Learned estimates of DFT results for known or invented materials:

ML-DFT-PBEsol run on LaIr2CdCa2 (P-4m2) finished: shear modulus G = 26.1 GPa
ML-DFT-r2SCAN run on CaIr2Zn5 (Immm) finished: shear modulus G = 27.9 GPa
ML-DFT-r2SCAN run on Cd2ZnCl6 (P-31m) finished: shear modulus G = 8.9 GPa
ML-DFT-r2SCAN run on Nb2Ag5Si (P4/mmm) finished: shear modulus G = 43.3 GPa
ML-DFT-r2SCAN run on V6PtAu (Pm-3) finished: shear modulus G = 99 GPa
ML-DFT-r2SCAN run on NaSi2O4(OH)·H2O (Fdd2) finished: shear modulus G = 28.4 GPa
ML-DFT-r2SCAN run on Ti12PdIn3 (P4/mmm) finished: shear modulus G = 54 GPa
ML-DFT-r2SCAN run on SrIr2As2 (I4/mmm) finished: shear modulus G = 35.5 GPa
ML-DFT-r2SCAN run on Cr2ReO6 (P42/mnm) finished: shear modulus G = 122 GPa
ML-DFT-r2SCAN run on Li3FeO3 (R-3) finished: shear modulus G = 69 GPa
ML-DFT-r2SCAN run on Zr4Sr3 (Pm-3n) finished: shear modulus G = 18.1 GPa
ML-DFT-r2SCAN run on Sr3Bi5Pd3Au3 (P3m1) finished: shear modulus G = 17.7 GPa
ML-r2SCAN+rVV10 run on ordered In0.5Ga1.5S3 (P-1) finished: shear modulus G = 20.1 GPa
ML-DFT-r2SCAN run on Mg4ScRh4Al (Cmmm) finished: shear modulus G = 57 GPa
ML-r2SCAN+U run on SrInSnMoBr6 (P-1) finished: shear modulus G = 6.2 GPa
ML-DFT-r2SCAN run on NaLi3N (P-6m2) finished: shear modulus G = 10.1 GPa